Estimates, from a fitted model

For each compound: ML-estimated band gap [eV]; ML-estimated formation enthalpy [eV atom⁻¹]; ML-estimated electronic permittivity; ML-estimated highest phonon frequency [cm⁻¹]
S₅GeIr₂ (P2/m, No. 10): 1.5 -0.51 11.3 447
Ba₀.₀₈Ca₀.₉₂AuI₅O₁₅: 2.6 -0.63 4.07 861
Ho₂.₇Lu₀.₃GaO₆: 5.3 -3.53 3.68 697
SrSnAs₂: 0.72 -0.68 11.1 224
GaOI: 3.4 -1.47 4.12 747
Eu₃Ag₂Ge₂Se₇.₆S₀.₄: 2.0 -1.13 7.4 278
InTe0.96S0.04: 0.41 -0.39 14.2 155
Fe₂InC₁₀BrO₁₀: 3.7 -0.76 2.83 2043